Q: What does ML-r2SCAN with HSE06's shift give for amorphous Sn54Ga26W20 oxide (remark: a learned potential made the glass; this method failed a lab check)?
A: The estimated Tauc gap is 3.5 eV.

Task: estimate the ML-r²SCAN result for Ir3HfSc2 [P4/mmm, no. 123].
Answer: estimated band gap 0.0 eV

Task: estimate the ML-r²SCAN result for a dilute Cu solute in La [Fm-3m].
Answer: heat of solution from its element 0.5 eV

Task: estimate the ML-r²SCAN result for crystalline Ir3Zr/a-Al2O3, interfacial oxygen 2 nm⁻² (remark: a learned potential made the glass).
Answer: unrelaxed work of separation 2.9 J/m²